Machine-learning estimates, not calculations

ML-estimated hybrid DFT (HSE06) predicts that the Cu_{i}–H_{i} complex in low quartz (SiO2) (remark: shallow levels aren't counted) has a transition level above valence band (+3/+2) of 0.67 eV.